Machine-learning estimates for possibly hypothetical materials (not first-principles results)

[ML-DFT (r2SCAN)] Y–Ti–Si–O glass (14.3 at.% Y, 12.5 at.% Ti, 8.9 at.% Si and 64.3 at.% O) (remark: a learned potential made the glass): estimated gap with tail states = 3.36 eV
[ML-DFT (r2SCAN)] Ti9C6Bi2 [P-31m]: estimated band gap = 0.00 eV